Rough figures, taken from calculations and perturbed at random

approximate HSE06 gives the Sc-Ta pair (Sc_Hf–Ta_Hf) in monoclinic HfO₂ (P2₁/c) a (0/+1) defect level above the top of the valence band of 0.97 eV.

approximate HSE06 gives the As-As pair (As_Ge–As_Ge) in Ge a pair binding energy for As_Ge[+1] + As_Ge[+1] + 2 e⁻ -> (As_Ge-As_Ge)[0] (energy released on pairing) of 0.42 eV.

approximate HSE06 gives Be on Ga's site next to a vacancy of Ga in wurtzite GaN (P63mc) (remark: Be_Ga–v_Ga can rearrange into a lower defect) a pair binding energy for Be_Ga[-1] + V_Ga[0] -> (Be_Ga-V_Ga)[-1] (energy released on pairing) of -0.04 eV.

approximate r2SCAN predicts that In hopping between interstitial positions in Ga₂O₃ (C2/m) (β-phase, q=+3) (remark: In r2SCAN a form with the displaced host atom further from the guest, or the host further rearranged, lies up to 0.2 eV below the lowest compact form) has an E_m along [0 1 0] of 1.07 eV.